Machine-learning estimates, not calculations

Formula	Functional	Remark	Result
tetragonal Hf$_{2}$Ge (211) on TaN (10$\bar{1}$1) [P$\bar{6}$m2]	ML-r2SCAN+rVV10	-	interface separation energy 3.69 J m⁻²
trigonal Co$_{2}$AlSi$_{2}$ (0001) on cubic Laves phase MgCu$_{2}$ (100)	ML-r2SCAN+rVV10	-	interface separation energy 2.69 J m⁻²
orthorhombic Cu$_{2}$SnTe$_{3}$ (101) on 413 MAX phase AlTi$_{4}$N$_{3}$ (0001)	ML-r2SCAN+rVV10	-	interface separation energy 2.97 J m⁻²
InSe (0001) [P6$_{3}$/mmc] on hexagonal BeO (10$\bar{1}$0)	ML-r2SCAN+rVV10	-	interface separation energy 0.29 J m⁻²
hexagonal LaZn$_{5}$ (11$\bar{2}$1) on rhombohedral LiRhO$_{2}$ (10$\bar{1}$4)	ML-r2SCAN+rVV10	this method failed a lab check: work of separation	interface separation energy 2.34 J m⁻²
hexagonal La (0001) on cubic antiperovskite Na$_{3}$OCl (110)	ML-r2SCAN+rVV10	this method failed a lab check: work of separation	interface separation energy 1.02 J m⁻²
1:2 ordered perovskite Ba$_{3}$MgNb$_{2}$O$_{9}$ (11$\bar{2}$0) on orthorhombic P$_{2}$O$_{5}$ (100)	ML-r2SCAN+rVV10	-	interface separation energy 1.2 J m⁻²
Pnma P2O5(100) on F-43m BN(110)	ML-r2SCAN+rVV10	-	interface separation energy 0.55 J m⁻²
skutterudite CoSb$_{3}$ (110) on cubic BN (110)	ML-r2SCAN+rVV10	-	interface separation energy 0.92 J m⁻²
CsCl-type TiTc (111) on tetragonal HfH$_{2}$ (101)	ML-r2SCAN+rVV10	-	interface separation energy 3.31 J m⁻²
hexagonal Tm (10$\bar{1}$0) on monoclinic HfSe$_{3}$ (001)	ML-r2SCAN+rVV10	this method failed a lab check: work of separation	interface separation energy 2.84 J m⁻²
tetragonal CoGa$_{3}$ (001) on cubic MgSe$_{2}$ (100)	ML-r2SCAN+rVV10	this method failed a lab check: work of separation	interface separation energy 1.97 J m⁻²
Cmcm TiSi2(010) on P63mc MoN(10-10)	ML-r2SCAN+rVV10	-	interface separation energy 3.35 J m⁻²
orthorhombic TaVO$_{5}$ (100) on tetragonal MgF$_{2}$ (101)	ML-r2SCAN+rVV10	-	interface separation energy 0.31 J m⁻²
orthorhombic FeP$_{2}$ (010) on tetragonal AgAlS$_{2}$ (101)	ML-r2SCAN+rVV10	-	interface separation energy 1.03 J m⁻²
cubic AuZn (100) on tetragonal ZnGeP$_{2}$ (110)	ML-r2SCAN+rVV10	this method failed a lab check: work of separation	interface separation energy 1.75 J m⁻²
orthorhombic CaAg (111) on orthorhombic KAuO$_{2}$ (001)	ML-r2SCAN+rVV10	this method failed a lab check: work of separation	interface separation energy 0.23 J m⁻²
Pnma PdSi(011) on Pm-3m ThRh3(100)	ML-r2SCAN+rVV10	-	interface separation energy 4.73 J m⁻²
A15 W (100) on hexagonal Tb (10$\bar{1}$0)	ML-r2SCAN+rVV10	-	interface separation energy 3.94 J m⁻²
Im-3m Li(100) on P-31m Li2ZrF6(20-21)	ML-r2SCAN+rVV10	this method failed a lab check: work of separation	interface separation energy 0.53 J m⁻²
P42/mnm FeF2(001) on Pnma GeS(100)	ML-r2SCAN+rVV10	-	interface separation energy 0.48 J m⁻²
oP$_{10}$-CrB$_{4}$ (101) on cubic LuPd (100)	ML-r2SCAN+rVV10	-	interface separation energy 3.6 J m⁻²
tetragonal W$_{2}$B (001) on tetragonal TiGa$_{3}$ (001)	ML-r2SCAN+rVV10	-	interface separation energy 5.39 J m⁻²
C2/m TiO(20-1) on P-6m2 LiPd(0001)	ML-r2SCAN+rVV10	-	interface separation energy 2.95 J m⁻²
β-Mn-type Mo$_{3}$Al$_{2}$C (100) on orthorhombic BaBr$_{2}$ (100)	ML-r2SCAN+rVV10	this method failed a lab check: work of separation	interface separation energy 0.84 J m⁻²
fcc Cu (111) on cubic NdB$_{6}$ (111)	ML-r2SCAN+rVV10	-	interface separation energy 2.17 J m⁻²
hexagonal WC (10$\bar{1}$0) on bcc Cr (110)	ML-r2SCAN+rVV10	-	interface separation energy 5.32 J m⁻²
P63/mmc Sr(10-10) on Cmcm YSi(111)	ML-r2SCAN+rVV10	-	interface separation energy 1.17 J m⁻²
CuAu(101) on Si3N4(0001) (β-silicon nitride structure)	ML-r2SCAN+rVV10	this method failed its lab check	work of interfacial separation per unit area 1.31 J m⁻²
α-ZnAl$_{2}$S$_{4}$ (110) on tetragonal BiOBr (001)	ML-r2SCAN+rVV10	-	interface separation energy 0.22 J m⁻²
Pa-3 PtAs2(110) on R-3m CuAlO2(01-12)	ML-r2SCAN+rVV10	-	interface separation energy 0.8 J m⁻²
hexagonal NiSb (10$\bar{1}$1) on orthorhombic BiTi$_{8}$O$_{7}$ (010)	ML-r2SCAN+rVV10	-	interface separation energy 1.98 J m⁻²